Values estimated by a neural network for known or invented materials:

| crystal | symmetry | theory | static εr |
|---|---|---|---|
| Zn3Ni2Au10Cl16F24 | P1 | ML-r2SCAN | 5.30 |
| GdVO4 | P-1 | ML-r²SCAN and HSE06 | 13.0 |